Estimates, from a fitted model

# ML-estimated direct bandgap [eV]; ML-estimated Debye temperature [K]; ML-estimated enthalpy of formation [eV/atom]
Ba1 Eu1 Fe1 Se3: 1.34 197 -1.67
Ag2 Nb1 Rb1 S4: 2.53 172 -0.81
S7 Si2 Sr3: 4.01 286 -1.73
As1 O5 Ta1: 4.97 373 -2.26
Cu1 Se3 Sm1 Sr1: 2.18 226 -1.75
HfZnN2: 3.50 412 -1.20
O12 Sn2 Tm5: 5.19 421 -3.34
CuSb0.53Bi0.47S2: 1.29 246 -0.34
BaSrBeSb2: 0.94 217 -0.87
Bi1 Cu3 Se3: 0.82 169 -0.25
Cs2AgBiBr2.08I3.92: 2.16 123 -1.07
Mg1 O4 Te1: 3.84 574 -1.88
Ta0.5Sn0.63N0.5O1.37: 1.92 345 -1.92
Al$_{3.96}$Ni$_{0.04}$SiC$_{4}$ (P6$_{3}$mc): 3.00 826 -0.26
Ba1 Cs1 P1 S4: 3.86 180 -1.46
HfO0.4N0.6Cl0.7: 2.71 270 -2.36
Br11 Ge6 In3: 2.64 141 -0.65
Ag1 O2 Sb1: 2.61 208 -0.99
B0.8N0.2: 3.24 1400 -0.45
SnHf$_{0.03}$Zr$_{0.97}$Se$_{3}$: 1.02 193 -1.07
Sn$_{0.83}$Ge$_{0.17}$S: 1.36 222 -0.48
O5 Sr1 W2 (Pbcn): 1.33 387 -2.42
Ag2 O2 Zn1: 1.65 215 -0.75